Formula & Symmetry & Case & Functional & Remark & Result \\
\hline
KCd(OCN)3 (001) & Pnma & - & ML-r2SCAN meta-GGA & - & specific surface energy 0.19 J m⁻² \\
CuIn4Se6 & P-3m1 & - & ML-HSE06+D3 & - & predicted band gap 0.00 eV \\
Zn3CuF7 & Ibam & - & ML-r2SCAN0 & - & enthalpy of formation -2.34 eV/atom \\
LaPrF6 & P321 & - & ML-r2SCAN meta-GGA & - & hole effective mass mp* 4.5 m_0 \\
single-layer WSi2N4 contacted by TaSe2 & - & - & ML-r2SCAN+rVV10 & - & unrelaxed work of separation W_sep 0.31 J m⁻² \\
amorphous Sb81Pb19 oxide & - & - & ML-r2SCAN meta-GGA & a learned potential made the glass & dielectric constant κ (static) 16.5 \\
amorphous Al51Mg49 oxide & - & - & ML-r2SCAN meta-GGA & a learned potential made the glass & predicted band gap (tail states included) 3.67 eV \\
NiAg2IrPd2Rh2 & P4/mmm & - & ML-r2SCAN+rVV10 & - & predicted band gap 0.00 eV \\
elemental tantalum & Im-3m & isolated Nb solute atom & ML-r2SCAN meta-GGA & - & solution energy relative to the elemental solute 0.06 eV \\
single-layer WSSe (Se side down) contacted by TiN(100) & - & - & ML-r2SCAN+rVV10 & - & unrelaxed work of separation W_sep 0.55 J m⁻² \\
SrLaZnGa & F-43m & - & ML-r2SCAN meta-GGA & - & enthalpy of formation -0.40 eV/atom \\
Cs2SnGe3O9 & I41/a & - & ML-r2SCAN meta-GGA & - & ε(0) 8.1 \\
amorphous Si77Sr23 oxynitride with 35% N & - & - & an ML model of a learned potential & - & density 3.11 g/cm³ \\
ZnBrF & Ima2 & - & ML-r2SCAN+rVV10 & - & average electron effective mass 0.39 m_0 \\
Ga2GePo & I-42d & - & ML-r2SCAN+rVV10 & - & shear modulus μ 33.1 GPa \\
GaLu on top of a-Al2O3 & - & - & ML-r2SCAN meta-GGA & a learned potential made the glass & unrelaxed work of separation 2.82 J m⁻² \\